Ba₂TaO₄ (I4/mmm), (103) surface by ML-r2SCAN meta-GGA -> isotropic part of the surface stress tensor (positive for tension) 0.54 N/m
Sr₃PTe₂ (C2/m), (131) surface by ML-r²SCAN+rVV10 -> isotropic part of the surface stress tensor (positive for tension) 0.68 N/m
Ba₂Pd₄InSn₃ (P-4m2), (112) surface by ML-r2SCAN meta-GGA -> isotropic part of the surface stress tensor (positive for tension) 0.72 N/m
C16F12AlO12 (P-1), (010) surface by ML-r²SCAN+rVV10 -> isotropic part of the surface stress tensor (positive for tension) 0.01 N/m
SrNi2Sb (Fm-3m), (110) surface by ML-r2SCAN meta-GGA -> isotropic part of the surface stress tensor (positive for tension) 1.46 N/m
Ni₂RhPd (I4/mmm), (100) surface by ML-r2SCAN meta-GGA -> isotropic part of the surface stress tensor (positive for tension) 1.82 N/m
Fe₁₀Si (C2/m), (100) surface by ML-r2SCAN meta-GGA -> isotropic part of the surface stress tensor (positive for tension) 2.03 N/m
Lu₂OS₂ (P2₁/c), (100) surface by ML-r2SCAN meta-GGA -> isotropic part of the surface stress tensor (positive for tension) 0.30 N/m
TbVO₄ (P3₂21), (10-10) surface by ML-r2SCAN meta-GGA -> isotropic part of the surface stress tensor (positive for tension) 0.55 N/m
CaTaO4 (P-1), (110) surface by ML-r2SCAN meta-GGA -> isotropic part of the surface stress tensor (positive for tension) 1.10 N/m
SrTeO₄ (P2/c), (11-1) surface by ML-r²SCAN+U -> isotropic part of the surface stress tensor (positive for tension) 0.92 N/m
ZnMg₂Tl (Cmcm), (100) surface by ML-r2SCAN meta-GGA -> isotropic part of the surface stress tensor (positive for tension) 0.93 N/m
CuBaF₃ (R-3c), (10-14) surface by ML-r²SCAN+U -> isotropic part of the surface stress tensor (positive for tension) 0.44 N/m
Pb2Nb2O7 (C2/m), (001) surface by ML-r2SCAN meta-GGA -> isotropic part of the surface stress tensor (positive for tension) 0.32 N/m
Ga₂SiSe (I-42d), (110) surface by ML-r²SCAN+rVV10 -> isotropic part of the surface stress tensor (positive for tension) 0.62 N/m
Ir₂CuAl (Fm-3m), (100) surface by ML-r2SCAN meta-GGA -> isotropic part of the surface stress tensor (positive for tension) 2.55 N/m
HoPd₂In₇ (I4/mmm), (103) surface by ML-r2SCAN meta-GGA -> isotropic part of the surface stress tensor (positive for tension) 1.29 N/m
C30H28B2N2O4 (P-1), (012) surface by ML-r2SCAN meta-GGA -> isotropic part of the surface stress tensor (positive for tension) 0.13 N/m
Y₂AlSe₂BrI₄ (P-1), (101) surface by ML-r²SCAN+rVV10 -> isotropic part of the surface stress tensor (positive for tension) 0.06 N/m
Y₅MnSi₃ (Pbcm), (010) surface by ML-r2SCAN meta-GGA -> isotropic part of the surface stress tensor (positive for tension) 0.53 N/m
Sc₂CSe (R-3m), (10-11) surface by ML-r2SCAN meta-GGA -> isotropic part of the surface stress tensor (positive for tension) 0.54 N/m
Zr₃CaO (Cmcm), (130) surface by ML-r2SCAN meta-GGA -> isotropic part of the surface stress tensor (positive for tension) 1.40 N/m
C₁₈H₁₀Cl₂N₂O (P-1), (10-1) surface by ML-r2SCAN meta-GGA -> isotropic part of the surface stress tensor (positive for tension) 0.09 N/m
Na₃P₂PbW₃O₁₄ (Pmma), (201) surface by ML-r²SCAN+rVV10 -> isotropic part of the surface stress tensor (positive for tension) 0.36 N/m
HgCN₂ (P2₁/c), (010) surface by ML-r²SCAN+rVV10 -> isotropic part of the surface stress tensor (positive for tension) 0.07 N/m
Ru6Te (P-31m), (0001) surface by ML-r2SCAN meta-GGA -> isotropic part of the surface stress tensor (positive for tension) 1.12 N/m
Ti₃Ga (Fm-3m), (111) surface by ML-r2SCAN meta-GGA -> isotropic part of the surface stress tensor (positive for tension) 1.16 N/m
Ti₃Au₄ (I4/mmm), (100) surface by ML-r2SCAN meta-GGA -> isotropic part of the surface stress tensor (positive for tension) 1.94 N/m
Sc7AlBi8Te3O21 (P31c), (10-11) surface by ML-r2SCAN meta-GGA -> isotropic part of the surface stress tensor (positive for tension) 0.50 N/m
Sm₂MnTiO₆ (P2₁/c), (11-1) surface by ML-r²SCAN+rVV10 -> isotropic part of the surface stress tensor (positive for tension) 1.44 N/m
monoclinic Ni₄B₃, (001) surface by ML-r2SCAN meta-GGA -> isotropic part of the surface stress tensor (positive for tension) 2.78 N/m
BaTiAs₂ (P6₃mc), (10-10) surface by ML-r2SCAN meta-GGA -> isotropic part of the surface stress tensor (positive for tension) 0.32 N/m